P26H18Br8O6 (space group P-1)
functional: ML-r2SCAN+rVV10
E_f: -0.4 eV/atom

ZrO2 with a Nb3La metal gate
functional: ML-r²SCAN
remark: a learned potential made the glass
work per unit area to separate the interface without relaxation: 3.0 J/m^2